Values estimated by a neural network for real and hypothetical materials (not calculations):

ML-r²SCAN+rVV10 run on FeCo(110) on top of HfS3(001) (remark: this method failed a lab check) finished: interfacial work of separation = 1.8 J m⁻²
ML-r²SCAN+rVV10 run on Fm-3m RbF(100) on Fd-3m Ge(110), fit 2 (remark: this method failed a lab check) finished: interfacial work of separation = 0.1 J m⁻²
ML-r²SCAN+rVV10 run on BaAu2P4(001) on top of HfW2(111) (remark: this method failed a lab check) finished: interfacial work of separation = 4.1 J m⁻²
ML-r²SCAN+rVV10 run on F-43m AlAs(110) on Fm-3m CaS(100) (remark: this method failed a lab check) finished: interfacial work of separation = 0.4 J m⁻²
ML-r²SCAN+rVV10 run on MgPSe3(0001) on top of Zn2SnO4(001) [spinel (100)] (remark: this method failed a lab check) finished: interfacial work of separation = 0.4 J m⁻²
ML-r²SCAN+rVV10 run on tetragonal ZrO2(101) on top of Cu2ZnSiS4(010) (remark: this method failed a lab check) finished: interfacial work of separation = 0.7 J m⁻²
ML-r²SCAN+rVV10 run on Nb3Sn(100) on top of CuBr(110) (remark: this method failed a lab check) finished: interfacial work of separation = 2.1 J m⁻²
ML-r²SCAN+rVV10 run on FePt(001) on top of Zn2V2O7(110) (remark: this method failed a lab check) finished: interfacial work of separation = 2.2 J m⁻²
ML-r²SCAN+rVV10 run on SrMg2As2(0001) on top of Ba2BiSbO6(0001), fit 3 (remark: this method failed a lab check) finished: interfacial work of separation = 1.1 J m⁻²
ML-r²SCAN+rVV10 run on Sn(110) on top of BaSb2O6(11-20) (remark: this method failed a lab check) finished: interfacial work of separation = 1.3 J m⁻²
ML-r²SCAN+rVV10 run on Sn2S3(001) on top of LaZn(111) (remark: this method failed a lab check) finished: interfacial work of separation = 2.7 J m⁻²
ML-r²SCAN+rVV10 run on SrSe(100) on top of Ca2Ta2O7(100) (remark: this method failed a lab check) finished: interfacial work of separation = 0.8 J m⁻²
ML-r²SCAN+rVV10 run on MoB2(10-14) on top of AlSb(110) (remark: this method failed a lab check) finished: interfacial work of separation = 1.7 J m⁻²
ML-r²SCAN+rVV10 run on SrMnO3(100) on top of Li(100) (remark: this method failed a lab check) finished: interfacial work of separation = 4.6 J m⁻²
ML-r²SCAN+rVV10 run on KBr(110) on top of monoclinic HfZrO4(001) [ferroelectric hafnia (100)] (remark: this method failed a lab check) finished: interfacial work of separation = 0.5 J m⁻²
ML-r²SCAN+rVV10 run on SrZn2As2(10-11) on top of TmN(100) (remark: this method failed a lab check) finished: interfacial work of separation = 0.8 J m⁻²
ML-r²SCAN+rVV10 run on P63/mmc La(0001) on P-1 In4Sn3O12(01-1) (remark: this method failed a lab check) finished: interfacial work of separation = 3.9 J m⁻²
ML-r²SCAN+rVV10 run on LiF(100) on top of Bi2SiO5(100) (remark: this method failed a lab check) finished: interfacial work of separation = 0.6 J m⁻²
ML-r²SCAN+rVV10 run on LiBr(110) on top of BAs(110) (remark: this method failed a lab check) finished: interfacial work of separation = 0.4 J m⁻²
ML-r²SCAN+rVV10 run on MgO(100) on top of Cu2CdSnTe4(001) (remark: this method failed a lab check) finished: interfacial work of separation = 0.4 J m⁻²
ML-r²SCAN+rVV10 run on P63/mmc Ti2AlC(0001) on C2/m In2Ge2O7(010) (remark: this method failed a lab check) finished: interfacial work of separation = 4.2 J m⁻²
ML-r²SCAN+rVV10 run on I4/mmm KAgO(101) on Cmc21 Zn2PN3(100) (remark: this method failed a lab check) finished: interfacial work of separation = 0.9 J m⁻²
ML-r²SCAN+rVV10 run on V(110) on top of MgPSe3(0001) (remark: this method failed a lab check) finished: interfacial work of separation = 3.0 J m⁻²
ML-r²SCAN+rVV10 run on CrO2(100) on top of BaF2(111), fit 2 (remark: this method failed a lab check) finished: interfacial work of separation = 0.7 J m⁻²
ML-r²SCAN+rVV10 run on Sn(110) on top of LiRhO2(0001) (remark: this method failed a lab check) finished: interfacial work of separation = 0.7 J m⁻²
ML-r²SCAN+rVV10 run on Zr5Te4(110) on top of BaTe(100) (remark: this method failed a lab check) finished: interfacial work of separation = 0.5 J m⁻²
ML-r²SCAN+rVV10 run on ZnCr2O4(100) on top of InGa3N4(010) [wurtzite (11-20)] (remark: this method failed a lab check) finished: interfacial work of separation = 2.7 J m⁻²
ML-r²SCAN+rVV10 run on NdGa2(0001) on top of MnAl(201) (remark: this method failed a lab check) finished: interfacial work of separation = 2.8 J m⁻²
ML-r²SCAN+rVV10 run on Mg(0001) on top of XeIF7(112) (remark: this method failed a lab check) finished: interfacial work of separation = 5.5 J m⁻²
ML-r²SCAN+rVV10 run on Th(111) on top of SeO2(100) (remark: this method failed a lab check) finished: interfacial work of separation = 6.1 J m⁻²
ML-r²SCAN+rVV10 run on ZrS2(0001) on top of Ge2Sb2Te5(0001) (remark: this method failed a lab check) finished: interfacial work of separation = 0.3 J m⁻²
ML-r²SCAN+rVV10 run on AlN(10-10) on top of Sc2O3(110) (remark: this method failed a lab check) finished: interfacial work of separation = 2.3 J m⁻²